# Properties predicted by machine learning for real and hypothetical materials

Y₂GdAlO₆ (#14)
functional: ML-HSE06
electronic polarisability: 14 Å³ per formula unit

V₂MoSiO₆ (#1)
functional: ML-r2SCAN+U and HSE06
electronic polarisability: 15 Å³ per formula unit

SnZrNiF₆ (#5)
functional: ML-HSE06
electronic polarisability: 13 Å³ per formula unit

zinc phosphate (#2)
functional: ML-HSE06
electronic polarisability: 14 Å³ per formula unit

SrCaMgSbAs (#36)
functional: ML-HSE06
electronic polarisability: 24 Å³ per formula unit

Ba3Ge2O7 (I4/mmm)
functional: ML-r2SCAN
electronic polarisability: 20 Å³ per formula unit

GaTcBi₂O₆ (#14)
functional: ML-HSE06
electronic polarisability: 20 Å³ per formula unit

SrSn₃O₄ (#190)
functional: ML-HSE06
electronic polarisability: 20 Å³ per formula unit

La₄Sc₃Pa₇O₂₈ (#62)
functional: ML-HSE06
electronic polarisability: 61 Å³ per formula unit

ZnCr2O7 (P21)
functional: ML-r2SCAN
electronic polarisability: 16 Å³ per formula unit

Ni₅O₈ (#166)
functional: ML-r2SCAN+U and HSE06
electronic polarisability: 21 Å³ per formula unit

RbZnVO₄ (#4)
functional: ML-r2SCAN
electronic polarisability: 12 Å³ per formula unit

Be₃Si₈P₄O₂₉ (#61)
functional: ML-r2SCAN
electronic polarisability: 36 Å³ per formula unit

Pr₂MnSe₄ (#227)
functional: ML-HSE06
electronic polarisability: 32 Å³ per formula unit

Si7IrGaO8 (F-43m)
functional: ML-HSE06
electronic polarisability: 29 Å³ per formula unit

Ge7PbI16 (P-1)
functional: ML-r2SCAN and r2SCAN+rVV10
electronic polarisability: 85 Å³ per formula unit

Ac₂Mo₂S₇ (#88)
functional: ML-r2SCAN+U and HSE06
electronic polarisability: 43 Å³ per formula unit

Ca₂Ga₂O₅ (#62)
functional: ML-HSE06
electronic polarisability: 12 Å³ per formula unit

La₃TmV₄O₁₆ (#8)
functional: ML-HSE06
electronic polarisability: 38 Å³ per formula unit

Pt(NO3)2 (P21/c)
functional: ML-HSE06
electronic polarisability: 11 Å³ per formula unit

Ba₂PbF₆ (#64)
functional: ML-r2SCAN
electronic polarisability: 14 Å³ per formula unit

Sr3Ge2O7 (I4/mmm)
functional: ML-HSE06
electronic polarisability: 17 Å³ per formula unit

PbTi₃O₇ (#11)
functional: ML-HSE06
electronic polarisability: 19 Å³ per formula unit

BaPb₂F₆ (#164)
functional: ML-HSE06
electronic polarisability: 14 Å³ per formula unit

AgScTe₂ (#160)
functional: ML-r2SCAN and HSE06
electronic polarisability: 20 Å³ per formula unit

Ba₃SeTe₂ (#71)
functional: ML-HSE06
electronic polarisability: 33 Å³ per formula unit

MgAl₄Ag₃Te₄O₂₄ (#2)
functional: ML-HSE06
electronic polarisability: 46 Å³ per formula unit

Rb₃SiH₇ (#127)
functional: ML-r2SCAN
electronic polarisability: 18 Å³ per formula unit

Ba₃ZrSe₅ (#140)
functional: ML-HSE06
electronic polarisability: 42 Å³ per formula unit

Ag₂BaSiS₄ (#31)
functional: ML-r2SCAN
electronic polarisability: 27 Å³ per formula unit

MnScTiO₅ (#19)
functional: ML-HSE06
electronic polarisability: 12 Å³ per formula unit

Na₃Al(BO₃)₂ (#2)
functional: ML-r2SCAN
electronic polarisability: 10 Å³ per formula unit